La2CrWO6 [I4/mmm] (at 300 K) was studied in ML-r2SCAN+U, where its isotopically pure lattice thermal conductivity equals 4.0 W/(m K).
CaHCl [P4/nmm] (at 300 K) was studied in ML-r2SCAN+rVV10, where its isotopically pure lattice thermal conductivity equals 5.6 W/(m K).
Within ML-r2SCAN+rVV10, CuBTeS [Cc, #9] (temperature: 300) is found to have a mean lattice thermal conductivity with one isotope of each element at 300 K by the Boltzmann equation in r2SCAN of 8.8 W/(m K).
Within ML-r2SCAN+rVV10, Sr3Li2Zn2Ga2As6 [Fdd2] (temperature: 300) is found to have a mean lattice thermal conductivity with one isotope of each element at 300 K by the Boltzmann equation in r2SCAN of 2.01 W/(m K).
Within ML-r2SCAN, La$_6$Pr$_4$Se$_5$S$_5$F$_{10}$ [P3m1, #156] (evaluated at temperature T = 300 K) is found to have an isotopically pure lattice thermal conductivity of 1.96 W/(m K).
Within ML-r2SCAN+rVV10, CsNaB2Br8 [P-3] is found to have a mean lattice thermal conductivity with one isotope of each element at 300 K by the Boltzmann equation in r2SCAN of 0.37 W/(m K).
Within ML-r2SCAN, Li6LaAs3 [P63mc] is found to have a mean lattice thermal conductivity with one isotope of each element at 300 K by the Boltzmann equation in r2SCAN of 1.74 W/(m K).
Within ML-r2SCAN, PbGa2S4 [Ama2] (at 300 K) is found to have an isotopically pure lattice thermal conductivity of 0.78 W/(m K).
Cs6NaCuF12 [P3m1] (at 300 K) was studied in ML-r2SCAN, where its isotopically pure lattice thermal conductivity equals 0.61 W/(m K).
Mg$_3$BPS$_7$ [Pnma, #62] (evaluated at temperature T = 300 K) was studied in ML-r2SCAN+rVV10, where its isotopically pure lattice thermal conductivity equals 3.3 W/(m K).
Al$_2$GeO$_5$ [P-1, #2] (temperature: 300) was studied in ML-r2SCAN, where its mean lattice thermal conductivity with one isotope of each element at 300 K by the Boltzmann equation in r2SCAN equals 21.8 W/(m K).
Mg$_2$CrV$_3$O$_8$ [R-3, #148] (evaluated at temperature T = 300 K) was studied in ML-r2SCAN+U, where its isotopically pure lattice thermal conductivity equals 30.5 W/(m K).